Approximate values from a learned model for materials that may not exist (not simulated directly).

Crystal; Symmetry; Functional; Result
Ti4VPt2AuO8; Fmm2, orthorhombic; ML-r2SCAN meta-GGA; interband ε2 (3 eV) 6.69
LaGaSe2; Cm, monoclinic; ML-r2SCAN+rVV10 and r2SCAN; hole Frohlich coupling 0.70
BaCuAgSb; Amm2; ML-r2SCAN+rVV10; reflectance (550 nm) 41.3 %
Ba6Ga2O9; I4/m, tetragonal; ML-r2SCAN meta-GGA; hole mass (in the ab plane) 6.2 m_e